Output of a DFT surrogate for real and hypothetical materials:

Task: estimate the ML-r²SCAN result for the dilute limit of Si doping in yttrium (Y) (space group No. 194).
Answer: enthalpy of solution from the pure element -1.1 eV

Task: estimate the ML-r²SCAN+rVV10 result for Ni(001) on TaN-terminated Ta₂N(11−21) (ε-Fe2N structure) (remark: this method failed a lab check).
Answer: interfacial cleavage energy 4.6 J m-2